Estimates for ideal, clean interfaces

{"compound": "P63/mmc MoSe2(0001) on Fd-3m ZnAl2O4(100)", "method": "estimated r²SCAN+rVV10", "W_sep [J m⁻²]": 0.4}
{"compound": "dimolybdenum boride (211) [I4/mcm] on top of iron(100) [Im-3m]", "method": "estimated r²SCAN+rVV10", "W_sep [J m⁻²]": 4.5}